# Approximate values from a learned model for known or invented materials

[ML-r2SCAN] Ca3MgHf3ZrO12 (P41), at 300 K: median relaxation time τ of the heat carriers = 9.4 ps
[ML-r2SCAN] KRb3Na8Nb4O16 (P21/m), at 300 K: median relaxation time τ of the heat carriers = 5.5 ps
[ML-r2SCAN] Ra₂MnAs₂ (Ibam), absolute temperature 300 K: median relaxation time τ of the heat carriers = 15.8 ps
[ML-r2SCAN] LaF3 (Pnma), at 300 K: median relaxation time τ of the heat carriers = 3.69 ps